Machine-learning estimates, not calculations

Task: estimate the ML-predicted r2SCAN+rVV10 result for I4/mcm Ba3TiS5 (001)/Fm-3m PbS (100).
Answer: work of separation 0.64 J/m²

Task: estimate the ML-predicted r2SCAN+rVV10 result for Im-3m Ta (110)/R-3c TeO3 (01-12) (remark: this method failed a lab check: work of separation).
Answer: work of separation 8.51 J/m²

Q: What does ML-predicted r2SCAN+rVV10 give for Pm-3m SrTiO3 (110)/P4_2/mnm MgF2 (100)?
A: The work of separation is 1.69 J/m².

Task: estimate the ML-predicted r2SCAN+rVV10 result for R-3m PdCoO2 (01-15)/Fm-3m NaBr (100) (remark: this method failed a lab check: work of separation).
Answer: work of separation 0.69 J/m²

Task: estimate the ML-predicted r2SCAN+rVV10 result for a Ti (0001) coating on pseudobrookite-structured Ta3N5 (011) (remark: this method failed its lab check).
Answer: work of separation 3.67 J/m²

Q: What does ML-predicted r2SCAN+rVV10 give for I4/mmm WSi2 (101)/I4_1/amd Sn (110)?
A: The work of separation is 2.09 J/m².

Task: estimate the ML-predicted r2SCAN+rVV10 result for Pnma LaCrO3(100) on R3c BiFeO3(11-20).
Answer: work of separation 2.67 J/m²

Task: estimate the ML-predicted r2SCAN+rVV10 result for P3_121 IrGe4 (10-11)/P-6m2 MoP (10-10).
Answer: work of separation 1.99 J/m²

Task: estimate the ML-predicted r2SCAN+rVV10 result for Pm-3m Ni3Si(110) on F-43m SiC(110) (remark: this method failed a lab check: work of separation).
Answer: work of separation 3.94 J/m²

Task: estimate the ML-predicted r2SCAN+rVV10 result for Pm-3m BaNbO3 (100)/Pm-3m YPd3 (100).
Answer: work of separation 2.72 J/m²

Task: estimate the ML-predicted r2SCAN+rVV10 result for Fd-3m YPt2 (100)/I4/mmm TiH2 (101).
Answer: work of separation 2.46 J/m²

Q: What does ML-predicted r2SCAN+rVV10 give for I41/amd WB(112) on I41/amd Mo2N(001)?
A: The work of separation is 4.24 J/m².

Task: estimate the ML-predicted r2SCAN+rVV10 result for Fm-3m Ag (100)/Pm-3m HoTl (111).
Answer: work of separation 1.87 J/m²

Q: What does ML-predicted r2SCAN+rVV10 give for Pm-3m NbRh3 (100)/P-3m1 Ta2C (0001)?
A: The work of separation is 6.15 J/m².

Q: What does ML-predicted r2SCAN+rVV10 give for P212121 BeO2H2(001) on F-43m SiC(110)?
A: The work of separation is 2.86 J/m².

Task: estimate the ML-predicted r2SCAN+rVV10 result for Fm-3m Al(111) on Fm-3m Rb2PbCl6(110) (remark: this method failed a lab check: work of separation).
Answer: work of separation 1.21 J/m²

Task: estimate the ML-predicted r2SCAN+rVV10 result for P6/mmm YCu5 (10-10)/R-3m PdCoO2 (01-12).
Answer: work of separation 2.95 J/m²

Q: What does ML-predicted r2SCAN+rVV10 give for P2_1/m ZrSe3 (001)/I-42m Cu2HgGeS4 (001)?
A: The work of separation is 0.34 J/m².

Task: estimate the ML-predicted r2SCAN+rVV10 result for Fm-3m Co2FeSi (100)/Ibam SiS2 (110) (remark: this method failed a lab check: work of separation).
Answer: work of separation 0.72 J/m²

Q: What does ML-predicted r2SCAN+rVV10 give for Pm-3m PrB6 (111)/R-3m B6As (01-12) (remark: this method failed a lab check: work of separation)?
A: The work of separation is 2.31 J/m².

Q: What does ML-predicted r2SCAN+rVV10 give for R-3m NiCl2 (0001)/Pnma GeSe (100)?
A: The work of separation is 0.29 J/m².

Task: estimate the ML-predicted r2SCAN+rVV10 result for I4_1/amd Sn (100)/Pnma K2SO4 (100) (remark: this method failed a lab check: work of separation).
Answer: work of separation 0.2 J/m²

Q: What does ML-predicted r2SCAN+rVV10 give for Pm-3m VTc (110)/Pnma TiSi (110)?
A: The work of separation is 4.27 J/m².

Task: estimate the ML-predicted r2SCAN+rVV10 result for I4/mmm WSi2 (110)/I-42d AgGaS2 (110) (remark: this method failed a lab check: work of separation).
Answer: work of separation 1.36 J/m²